Machine-learning estimates for possibly hypothetical materials.

According to ML-r²SCAN, a neutral cadmium-site vacancy (VCd) in CdEuIr [Pnma, No. 62] (Cd-rich) has a formation energy E_f of 1.6 eV. According to ML-r²SCAN, a neutral selenium-site vacancy (VSe) in AlSe3Y [Pm, No. 6] (Se-rich) has a formation energy E_f of 3.0 eV. At the ML-r²SCAN level, a neutral nitrogen-site vacancy (VN) in MnN4Si2 [P63/mmc, No. 194] (N-rich) shows a formation energy E_f of 2.6 eV. At the ML-r²SCAN level, a neutral sulfur-site vacancy (VS) in FrNbS2 [P63/mmc, No. 194] (S-rich) shows a formation energy E_f of 4.1 eV. At the ML-r²SCAN level, a neutral oxygen-site vacancy (VO) in Ba9Ge4O [I4/m, No. 87] (O-rich) shows a formation energy E_f of 6.0 eV. According to ML-r²SCAN, a neutral carbon-site vacancy (VC) in CTiZr [P3m1, No. 156] (C-rich) has a formation energy E_f of 2.9 eV. According to ML-r²SCAN, a neutral hydrogen-site vacancy (VH) in H9InN2Nb2O8 [Fdd2, No. 43] (H-rich) has a formation energy E_f of 2.2 eV. According to ML-r²SCAN, a neutral zinc-site vacancy (VZn) in S4SnZn2 [I-4, No. 82] (Zn-rich) has a formation energy E_f of 3.9 eV. At the ML-r²SCAN level, a neutral hydrogen-site vacancy (VH) in C8H2Cu2O6 [R-3, No. 148] (H-rich) shows a formation energy E_f of 1.8 eV. At the ML-r²SCAN level, a neutral germanium-site vacancy (VGe) in GeLu [Pnma, No. 62] (Ge-rich) shows a formation energy E_f of 2.3 eV. According to ML-r²SCAN, a neutral phosphorus-site vacancy (VP) in MnP4S [Pbam, No. 55] (P-rich) has a formation energy E_f of 1.7 eV. At the ML-r²SCAN+rVV10 level, a neutral indium-site vacancy (VIn) in CdHgInNaTe4 [I-4, No. 82] (In-rich) shows a formation energy E_f of 3.1 eV. At the ML-r²SCAN level, a neutral oxygen-site vacancy (VO) in AgLaO4Sn [P4/nmm, No. 129] (O-rich) shows a formation energy E_f of 3.1 eV. According to ML-r²SCAN+rVV10, a neutral Ni vacancy in Hf2NiS7 [C2/m] (Ni-rich) has a formation energy E_f of 2.1 eV. According to ML-r²SCAN, a neutral oxygen-site vacancy (v_O) in La3O12SrV4 [Pm, No. 6] (O-rich) has a formation energy E_f of 5.5 eV. At the ML-r²SCAN level, a neutral oxygen-site vacancy (VO) in As2CeK2O6 [P-3m1, No. 164] (O-rich) shows a formation energy E_f of 3.4 eV.